Machine-learned estimates follow: all values approximate what the named method would give, and none is a calculation or measurement. Some random noise has been added.

Checked the ML-estimated r²SCAN dopant segregation energy (best interface site relative to the semiconductor interior, negative if the interface is preferred) for a substitutional Be atom at the junction of ScSi and Si(111) (remark: an idealized interface) and got -1.7 eV.
The work of separation after relaxation that ML-estimated r²SCAN+rVV10 assigns to a layer of TiN(001) on a substrate of bixbyite-type Y2O3(110) with 1.0e15 O atoms per square centimetre sandwiched between them (remark: this method failed a lab check: a work of adhesion's change between two substrates) is 1.45 J/m^2.
The ML-estimated HSE number for the interstitial binding energy (relative to the existing neutral cluster and a distant neutral interstitial, positive if bound) of a single Ti interstitial added to a dopant-vacancy complex of composition CV in diamond-cubic Ge (Fd-3m) is 4.3 eV.
Property: relaxed work of separation; system: a film of Au(111) on pseudobrookite-type Ta3N5(011) with 1.3e15 C atoms per square centimetre at the interface (remark: not checked against measurements); ML-estimated r²SCAN value: 0.3 J/m^2.
As for a pair made of Au on the Si site and O in an interstitial position (Au<sub>Si</sub>–O<sub>i</sub>) in zinc blende Si<sub>0.5</sub>Ge<sub>0.5</sub> (ordered alloy), the binding energy of the complex (neutral pair from neutral constituents, positive means attraction) with ML-estimated HSE comes out at about 0.70 eV.
Next is an extra vanadium atom between lattice sites at the interface of Si(001) with an overlayer of TiIr3 (relaxed from COD 1523588) (remark: an idealized interface), where ML-estimated r²SCAN puts the dopant segregation energy at -2.1 eV.
Going by ML-estimated r²SCAN, the dopant segregation energy (best interface site relative to the semiconductor interior, negative if the interface is preferred) for an interface between Lu and Si(001) containing Mo at an interstitial site (remark: an idealized interface) should be -3.20 eV.
Next is the RuAl(110)/rock salt-type VC(110) stack with H at 0.83 monolayer coverage between the layers (remark: not checked against measurements), where ML-estimated r²SCAN puts the relaxed interfacial work of separation at 2.06 J/m^2.
We consider interstitial Mo at the Mo3Si/Ge(110) interface (remark: an idealized interface), for which the ML-estimated r²SCAN segregation energy (dopant energy at the best interface site minus that inside the semiconductor) is -3.4 eV.
The E_bind (positive means attraction) for neutral defects that ML-estimated HSE assigns to a defect pair of an As-for-O substitution and a Be-for-Sn substitution in cassiterite (stannic oxide) is 5.2 eV.
Next is the W_i defect in the interfacial region of Er2Pt/Si(001) (remark: an idealized interface), where ML-estimated r²SCAN puts the interface segregation energy (lowest-energy interface site minus semiconductor bulk site) at -2.6 eV.
For reference, the ML-estimated HSE E_bind for neutral pair from neutral constituents (positive = bound) for As on O's site next to interstitial Cr in HfZrO4 (Pc, an ordered alloy) is about 4.0 eV.
Estimated association energy for neutral defects (energy cost of separating the pair) for Fe on Ge's site next to Zn on Ge's site in diamond-cubic Ge (Fd-3m) (ML-estimated HSE): about 0.1 eV.
